Approximate values from a learned model for real and hypothetical materials:

ML-r2SCAN+rVV10 gives Cd4Co4Mg3Rh4Zn (space group P-42m, #111) a highest magnetic moment on any atom of 2.0 Bohr magnetons.
ML-r2SCAN meta-GGA gives Ag13MnSe11Tl3 (space group P-3m1, #164) a highest magnetic moment on any atom of 4 Bohr magnetons.
ML-r2SCAN+U predicts that CrHNaO7P2 (space group P-1, #2) has a highest magnetic moment on any atom of 3.0 Bohr magnetons.
ML-r2SCAN meta-GGA predicts that RbCuMnF6 (space group C2/c) has a highest magnetic moment on any atom of 3.3 Bohr magnetons.